ML-r2SCAN meta-GGA predicts that Ta3Ir on amorphous Al2O3 (remark: a learned potential made the glass; this method failed a lab check) has an effective work function of 3.9 eV.
ML-r2SCAN meta-GGA predicts that Nb$_3$Sb/Al$_2$O$_3$ (remark: a learned potential made the glass; this method failed a lab check) has an effective work function of 4.1 eV.
ML-r2SCAN meta-GGA predicts that WAl on amorphous Al2O3 (remark: a learned potential made the glass; this method failed a lab check) has an effective work function of 3.8 eV.
ML-r2SCAN meta-GGA predicts that largely disordered Ni$_3$Hf/ZrO$_2$ (remark: a learned potential made the glass; this method failed a lab check) has an effective work function of 3.8 eV.
ML-r2SCAN meta-GGA gives crystalline Mo$_3$WC$_4$/Al$_2$O$_3$ (remark: a learned potential made the glass; this method failed a lab check) an effective work function of 4.2 eV.
ML-r2SCAN meta-GGA gives Nb3W on amorphous SiO2 (remark: a learned potential made the glass; this method failed a lab check) an effective work function of 3.9 eV.
ML-r2SCAN meta-GGA predicts that ReCo/HfO$_2$, with 4.5 interfacial O atoms per nm² (remark: a learned potential made the glass; this method failed a lab check) has an effective work function of 4.8 eV.
ML-r2SCAN meta-GGA predicts that La$_3$Sb/Al$_2$O$_3$ (remark: a learned potential made the glass; this method failed a lab check) has an effective work function of 3.4 eV.
ML-r2SCAN meta-GGA gives crystalline MoWC2 on amorphous ZrO2 with 4.5 O/nm² between them (remark: a learned potential made the glass; this method failed a lab check) an effective work function of 4.3 eV.
ML-r2SCAN meta-GGA predicts that crystalline Y3MoC4 on amorphous Al2O3 with 7 O/nm² between them (remark: a learned potential made the glass; this method failed a lab check) has an effective work function of 3.9 eV.
ML-r2SCAN meta-GGA predicts that VZr on amorphous ZrO2 with 7 O/nm² between them (remark: a learned potential made the glass; this method failed a lab check) has an effective work function of 3.6 eV.
ML-r2SCAN meta-GGA predicts that Zr$_3$Tl/ZrO$_2$, with 7 interfacial O atoms per nm² (remark: a learned potential made the glass; this method failed a lab check) has an effective work function of 3.6 eV.
ML-r2SCAN meta-GGA predicts that crystalline Ta$_3$TiN$_4$/ZrO$_2$ (remark: a learned potential made the glass; this method failed a lab check) has an effective work function of 4.0 eV.
ML-r2SCAN meta-GGA gives crystalline NbAlN$_2$/HfO$_2$ (remark: a learned potential made the glass; this method failed a lab check) an effective work function of 3.9 eV.
ML-r2SCAN meta-GGA predicts that crystalline HfNbN$_2$/ZrO$_2$ (remark: a learned potential made the glass; this method failed a lab check) has an effective work function of 3.8 eV.
ML-r2SCAN meta-GGA gives crystalline W3HfN4 on amorphous Al2O3 with 7 O/nm² between them (remark: a learned potential made the glass; this method failed a lab check) an effective work function of 5.4 eV.